Learned estimates of DFT results for materials that may not exist (not first-principles results).

ML-r2SCAN+rVV10 run on C4H4BrCsN2O3 (space group P2_1/c) finished: hole effective mass mh* = 12.5 m0